Estimates for ideal, clean interfaces

compound, functional, remark, interface separation energy [J m⁻²]
I-42m NiSi3P4(102)/R-3c Al2O3(01-12) stack, estimated r2SCAN+rVV10, -, 0.73
I4_1/amd YSi2(103)/I4/mmm NbGa3(101) stack, estimated r2SCAN+rVV10, -, 2.39
Fm-3m Pb(110)/P4/ncc Sr3SiO5(110) stack, estimated r2SCAN+rVV10, this method failed a lab check: work of separation, 0.75
R-3 Pd20Te7(11-20)/P-62m TaN(10-10) stack, estimated r2SCAN+rVV10, -, 3.2